Estimates, from a fitted model

Columns: ML-estimated Debye θ [K]; ML-estimated modulus of rigidity [GPa]; ML-estimated atomic volume [Å³]
Bi<sub>12</sub>Os<sub>4</sub>La 170, 32, 26.5
ErInAg [P63mc] 230, 38, 22.5
SnGa 230, 26, 24.7
Fe<sub>2</sub>O<sub>0.7</sub>Se<sub>2.3</sub> 230, 19, 18.35
PtNiRhFe 330, 80, 13.17
ZnCu<sub>2</sub>GeSe<sub>2</sub>S<sub>2</sub> 290, 30, 20.2
Ti<sub>2</sub>V<sub>2.55</sub>Si<sub>1.45</sub> 480, 77, 14.54
HfB4Er 650, 190, 10.77